{"formula": "AlInP2(001) (P-4m2) [zincblende (100)]/RuAl2(101) (Fddd), lattice match 2", "xc": "ML-r²SCAN+rVV10 with HSE06 band edges", "valence offset (film less substrate) [eV]": -1.28}
{"formula": "Ag1 Fe2 Ga1 Te4", "sg": "I-42m", "xc": "ML-r²SCAN and r²SCAN+rVV10", "electronic permittivity": 10.0}
{"formula": "Be5 Ti4 Zr1", "sg": "P4/mmm", "xc": "ML-r2SCAN meta-GGA", "phonon-limited resistivity at 300 K [μΩ cm]": 32.7}
{"formula": "B1 Ir1 Ni2 Zn1", "sg": "P4/mmm", "xc": "ML-r2SCAN meta-GGA", "formation energy [eV per atom]": -0.21}